Estimated by a model fitted to DFT

ML-HSE predicts that the Mg-Mn pair (Mg_Hf–Mn_Hf) in monoclinic HfO₂ in P2₁/c (remark: shallow levels aren't counted) has a transition level above valence band (0/-1) of 1.46 eV.
surrogate HSE gives the Nb-H pair (Nb_In–Hᵢ) in zinc-blende InP (remark: shallow levels aren't counted) a transition level below conduction band (+3/+1) of 1.06 eV.
estimated HSE gives the I-Sb pair (I_Te–Sb_Cd) in zinc-blende CdTe a binding energy (positive if they attract) (Fermi level at the valence band's top) of -0.15 eV.
ML-predicted HSE predicts that B on Mg's site next to interstitial F in MgO in Fm-3m (remark: shallow levels aren't counted) has a transition level above valence band (+2/+1) of 0.35 eV.
surrogate HSE gives the Al-Sn pair (Al_Ge–Sn_Ge) in rutile GeO₂ in P4₂/mnm a binding energy (positive if they attract) (between neutral defects) of 0.05 eV.
estimated HSE predicts that the Zn-Cr pair (Zn_Zr–Crᵢ) in m-O₂Zr has a binding energy (positive if they attract) (Zn_Zr(-2) + Cr_i(+2) → Zn_Zr–Cr_i(0)) of 1.87 eV.
surrogate HSE predicts that La on In's site next to Zn on In's site in bixbyite In2O3 in Ia-3 has a binding energy (positive if they attract) (La_In(0) + Zn_In(+1) → La_In–Zn_In(+1)) of 0.52 eV.
ML-HSE predicts that the P-Ni pair (P_Ga–Niᵢ) in wurtzite GaN has a binding energy (positive if they attract) (Fermi level at the valence band's top) of -1.84 eV.
ML-HSE gives the C-Co pair (C_O–Coᵢ) in anatase O₂Ti in I4₁/amd (remark: shallow levels aren't counted) a transition level above valence band (+8/+7) of 2.06 eV.
estimated HSE gives the Ba-N pair (Ba_Sn–N_O) in tetragonal rutile O₂Sn (remark: shallow levels aren't counted) a transition level above valence band (+3/+2) of 1.14 eV.
ML-HSE predicts that interstitial H adjacent to interstitial vanadium in 4H-CSi (remark: shallow levels aren't counted) has a transition level above valence band (0/-1) of 3.02 eV.
ML-HSE gives the Re-Zr pair (Re_Al–Zr_Al) in corundum (Al₂O₃) a binding energy (positive if they attract) (Re_Al(-2) + Zr_Al(-1) → Re_Al–Zr_Al(-3)) of 1.33 eV.